Surrogate-model predictions

## Im-3m Ta(110) on Pm-3m KZnF3(110)
estimated r2SCAN+rVV10 results
remark: this method failed a lab check: work of separation
interface separation energy: 1.58 J m-2

## P42/mnm Ti2N(210) on Pnnm PtGe2(110)
estimated r2SCAN+rVV10 results
interface separation energy: 2.96 J m-2

## P6/mmm HfB2(10-11)/Fm-3m Li2Te(110) interface
estimated r2SCAN+rVV10 results
remark: this method failed a lab check: work of separation
interface separation energy: 1.21 J m-2

## Cmcm ZrTe5(010) on Fm-3m Co2MnGa(111)
estimated r2SCAN+rVV10 results
interface separation energy: 1.73 J m-2

## P2_1/m ZrTe3(10-1)/Fm-3m Rh(110) interface
estimated r2SCAN+rVV10 results
interface separation energy: 2.79 J m-2

## Pnma YF3(101)/Fm-3m CeO2(111) interface
estimated r2SCAN+rVV10 results
interface separation energy: 0.91 J m-2

## Pm-3m TaIr3(110)/Fm-3m ZrN(100) interface
estimated r2SCAN+rVV10 results
interface separation energy: 3.48 J m-2

## interface between Hf(0001) and Hf-terminated SrHfO3(010) (orthorhombic perovskite structure)
estimated r2SCAN+rVV10 results
remark: this method failed a lab check: a work of adhesion's change between two substrates
work of interfacial separation per unit area: 1.97 J m-2

## C2/m NbAs2(001)/P4_2/mnm IrO2(110) interface
estimated r2SCAN+rVV10 results
interface separation energy: 3.62 J m-2

## Pnnm CuSe2(001)/Fm-3m SrO(100) interface
estimated r2SCAN+rVV10 results
remark: this method failed a lab check: work of separation
interface separation energy: 0.52 J m-2

## Pnma YF3(010)/P2/c ScTaO4(110) interface
estimated r2SCAN+rVV10 results
interface separation energy: 1.07 J m-2

## I-42d CuGaS2(101)/Pnnm CaBr2(110) interface
estimated r2SCAN+rVV10 results
interface separation energy: 0.39 J m-2